Estimates for ideal, clean interfaces

With estimated r2SCAN+rVV10, we obtain for a lanthanum bismuthide (100)/calcium selenide (100) junction (remark: this method failed a lab check: work of separation) a work of separation of 0.4 J/m².

With estimated r2SCAN+rVV10, we obtain for a pentamolybdenum trisilicide (110)/silver copper sulfide (001) junction (remark: this method failed a lab check: work of separation) a work of separation of 2.9 J/m².

With estimated r2SCAN+rVV10, we obtain for a nickel monoboride (110)/BaAgP(10-12) junction (remark: this method failed a lab check: work of separation) a work of separation of 1.9 J/m².

Calculations on a Ti3AlN(110)/diplatinum silicide (100) junction with estimated r2SCAN+rVV10 yield a work of separation of 4.8 J/m².

With estimated r2SCAN+rVV10, we obtain for P4/mcc TaTe4(100) on Cmcm Zr3AlN(021) a work of separation of 1.8 J/m².

With estimated r2SCAN+rVV10, we obtain for P-6m2 GaSe(0001) on P42/mnm ZnF2(100) a work of separation of 0.3 J/m².

With estimated r2SCAN+rVV10, we obtain for Fd-3m YIr2(110) on I-42d CuGaS2(110) (remark: this method failed a lab check: work of separation) a work of separation of 2.3 J/m².

Calculations on a terbium arsenide (100)/lead selenide (100) junction with estimated r2SCAN+rVV10 (remark: this method failed a lab check: work of separation) yield a work of separation of 0.5 J/m².

Calculations on Fm-3m Fe3Al(111) on Im-3m Fe(110) with estimated r2SCAN+rVV10 yield a work of separation of 4.4 J/m².

With estimated r2SCAN+rVV10, we obtain for Pnma Ir2Si(100) on P42/mmc PtS(110) (remark: this method failed a lab check: work of separation) a work of separation of 2.8 J/m².

With estimated r2SCAN+rVV10, we obtain for Pm-3m LaZn(111) on P41212 Ti5Si4(100) a work of separation of 2.9 J/m².

Calculations on a Ti2AlC(0001)/Cu3Al(021) junction with estimated r2SCAN+rVV10 yield a work of separation of 4.1 J/m².

With estimated r2SCAN+rVV10, we obtain for a TaNi3(001)/niobium pentoxide (100) junction (remark: this method failed a lab check: work of separation) a work of separation of 1.6 J/m².

With estimated r2SCAN+rVV10, we obtain for P3121 Te(10-10) on C2/m BaBiO3(010) a work of separation of 0.7 J/m².

With estimated r2SCAN+rVV10, we obtain for a holmium monosulfide (100)/molybdenum diboride (10-14) junction a work of separation of 2 J/m².

With estimated r2SCAN+rVV10, we obtain for a molybdenum(111)/palladium ditelluride (0001) junction a work of separation of 2.7 J/m².